crystal, space group, theory, cohesive energy Ec including the spin-orbit interaction [eV atom⁻¹]
rhombohedral Hf₂Zn, R-3m, ML-r2SCAN meta-GGA, 4.60
triclinic Co₁₀LaSr, P-1, ML-r2SCAN meta-GGA, 4.28
rhombohedral La₂Nb₃Sc₂, R3m, ML-r2SCAN meta-GGA, 4.85
La2Pd4Al3Sn, P-3m1, ML-r2SCAN meta-GGA, 4.63
tetragonal Ca₂Cu₃Sb₄Zn, P-4m2, ML-r2SCAN meta-GGA, 3.13
triclinic Al₅Ge₁₀Se₂Zr₃, P1, ML-r2SCAN meta-GGA, 4.29
hexagonal Te₂TiZr₆, P-62m, ML-r2SCAN meta-GGA, 5.20
monoclinic Ca₄PtSn, P2₁/m, ML-r2SCAN meta-GGA, 3.47
monoclinic In₂OsSr, P2₁/m, ML-r²SCAN+rVV10, 3.79
La2Mg2AsPt, P63/mmc, ML-r2SCAN meta-GGA, 4.19
cubic Mg₂NOSc₆, Fm-3m, ML-r2SCAN meta-GGA, 4.68
Ba2Ni4Sn3Ge4Pt3, R3m, ML-r2SCAN meta-GGA, 4.35
orthorhombic AuPdSn₄Sr₂, Amm2, ML-r2SCAN meta-GGA, 3.60
cubic Eu₂O₇Ru₂, Fd-3m, ML-r2SCAN meta-GGA, 5.53
SnAgF5, C2/c, ML-r²SCAN+rVV10, 3.77
orthorhombic CsN₄Pa₂Rb, Pmn2₁, ML-r2SCAN meta-GGA, 5.27
hexagonal C₃HfTaW, P6₃mc, ML-r2SCAN meta-GGA, 7.65
cubic Co₆PbY₁₂, Im-3, ML-r2SCAN meta-GGA, 4.31
SrZrIr2Sc, I-4m2, ML-r2SCAN meta-GGA, 5.60
tetragonal Li₆OTe₂, I4/mmm, ML-r2SCAN meta-GGA, 3.22
orthorhombic BrCl₃KRe, Ama2, ML-r²SCAN+rVV10, 3.66
monoclinic Sb₇Sr₃Y₂, Cm, ML-r²SCAN+rVV10, 3.77
monoclinic B₂SSe₁₀Sn₄, P2₁/c, ML-r2SCAN meta-GGA, 3.41
monoclinic AgI₃Li₂, Cc, ML-r²SCAN+rVV10, 2.62